README: all listed values are machine-learned estimates of what the stated method would give and should not be cited as calculations or measurements. Some random noise has been added.

In the case of the Mg_Ge substitutional defect at the Ge (100) face beneath a layer of CoSi (remark: an idealized interface), the interfacial segregation energy from surrogate r²SCAN is about -2.27 eV.
Note on one S atom in an interstitial position at the buried interface of TiSi-covered SiGe (100) (remark: an idealized interface): dopant segregation energy (positive if the dopant prefers the semiconductor interior to every interface site) with surrogate r²SCAN is -2.5 eV.
The predicted solute segregation energy (energy with the dopant at its preferred interface site less that with it in the semiconductor) for the Zn interstitial at the boundary between Si (100) and a film of Re (remark: an idealized interface), using surrogate r²SCAN, is about -2.1 eV.
If you need the dopant segregation energy (best interface site relative to the semiconductor interior, negative if the interface is preferred) for one Se atom in place of a host Si atom at the interface that Si (111) forms with Pt2Ge (Fe2P type) (remark: an idealized interface), surrogate r²SCAN gives about -1.8 eV.
The surrogate r²SCAN value of the segregation energy (best interface site versus semiconductor bulk, negative values favour pile-up) for an interface between Gd5Si3 (relaxed from COD 1533596) and Si (111) containing interstitial Ag (remark: an idealized interface) is about -2.6 eV.
Within surrogate r²SCAN, the best-site segregation energy for one N atom in an interstitial position at the plane of contact between PtGa2 and Si (111) (remark: an idealized interface) comes to -1.18 eV.
The segregation energy (final minus initial energy as the dopant leaves the semiconductor interior for the best interface site) for a single F interstitial located at the Si (111)/Ta3Sn (relaxed from COD 4123983) boundary (remark: an idealized interface), according to surrogate r²SCAN, is about -1.2 eV.
Here the interface segregation energy (referenced to the dopant inside the semiconductor, negative if the best interface site attracts it) for Sb at a site normally held by Si at an interface site in the LaGe (relaxed from COD 7222537)/SiGe (100) stack (remark: an idealized interface) is given by surrogate r²SCAN as -0.65 eV.
The surrogate r²SCAN functional places the interface segregation energy (referenced to the dopant inside the semiconductor, negative if the best interface site attracts it) for Se at a site normally held by Si placed at the a-SiO1.22N0.52-on-Si (100) interface (remark: an idealized interface; a learned potential made the glass) at -0.4 eV.
For the NbNi3/Si (100) interface with Zr at an interstitial site (remark: an idealized interface), the minimum segregation energy (interface minus semiconductor interior, at the most favourable site) expected from surrogate r²SCAN is -2.9 eV.
Within the surrogate r²SCAN approximation, the segregation energy for the F_i defect at the SiGe (100) face beneath a layer of a-HfO1.22N0.52 (remark: an idealized interface; a learned potential made the glass) takes the value -2.6 eV.
Our surrogate r²SCAN estimate of the solute segregation energy (energy with the dopant at its preferred interface site less that with it in the semiconductor) for one Al atom in place of a host Si atom at an interface site in the ZrGe2/SiGe (100) stack (remark: an idealized interface) is about -0.9 eV.
Density functional theory with surrogate r²SCAN puts the solute segregation energy (energy with the dopant at its preferred interface site less that with it in the semiconductor) for an interstitial Pd atom at the buried interface of NbRh3-covered Si (100) (remark: an idealized interface) at about -1.6 eV.
Estimated segregation energy (best interface site versus semiconductor bulk, negative values favour pile-up) for the S-on-Ge substitution at the boundary between Ge (100) and a film of Y5Si3 (remark: an idealized interface) (surrogate r²SCAN): -4.0 eV.
The surrogate r²SCAN data give the best-site segregation energy (interface minus semiconductor interior) for Be on a host lattice site placed at the a-Tm0.7Al0.3O0.91N0.39-on-SiGe3 (001) interface (remark: an idealized interface; a learned potential made the glass) as 0.11 eV.
